The (12-35) surface of TiCdTe4 [R-3m] was studied in ML-r2SCAN, where its r²SCAN adsorption energy of H equals 0.2 eV.
Within ML-r2SCAN, the (100) surface of Cu2IrSn [Fm-3m] is found to have a r²SCAN adsorption energy of H of -0.5 eV.
a film of Ni₂In on InAs (100) was studied in ML-r2SCAN, where its specific interface energy γ_i equals 0.4 J/m².
Within ML-r2SCAN, a (213̄1)-oriented surface of Sr₃Rh₄Bi₄ [P6̄m2, No. 187] is found to have a r²SCAN adsorption energy of H of -0.6 eV.
Within ML-r2SCAN+rVV10, the monoclinic La₂Si₂O₇ (001)/RbBaBr₃ (010) [Pnma] interface (remark: this method failed a lab check) is found to have a separation work of 0.7 J/m².
Within ML-r2SCAN+rVV10, amorphous TaWOx (Ta:W = 65:35) (remark: a learned potential made the glass) is found to have a Young modulus of 64 GPa.
ordered GeTe₀.₈₇₅S₀.₁₂₅ [P1̄, No. 2] was studied in ML-r2SCAN+rVV10, where its isotropic average of the lattice thermal conductivity tensor at 300 K without isotopic disorder (phonon Boltzmann equation, r2SCAN meta-GGA) equals 2.4 W/m·K.
Within ML-r2SCAN, SPtAs₂ [P2₁/m, No. 11] is found to have an incompressibility of 85 GPa.